Estimates, from a fitted model

Columns: ML-estimated band gap [electron volts]; ML-estimated thermal conductivity k [W/mK]; ML-estimated compression modulus [gigapascals]
K10Zn3.94Mg0.06Ge4S17 3.3 1.2 25
Al0.938In0.062As0.1Sb0.9 1.5 10 57
CuPt0.75Fe0.25AsSe2 0.80 1.6 79
YB(SbO4)2 3.6 4.7 130
KScS2O6 [Pnma] 5.7 2.2 34
ScGa3C3 1.1 11 150
Ho2Mg2Ni3P4S18 1.8 1.7 40
Al0.01TlTe2Ga0.99 1.0 0.59 22
MnSbO3 2.5 3.9 120
Mo0.8W0.2O3 2.7 3.8 49
Cu0.03Ag0.97InO2 2.5 6.3 130
MgFeAsO5 2.5 5.0 110
RbP7 [Pbcm] 1.7 3.0 17
NaCa2Ta3O10 4.1 1.8 130
Tb5Hg12Sb6I9Br8 1.7 0.39 24
CdAgAsS4 2.2 0.79 34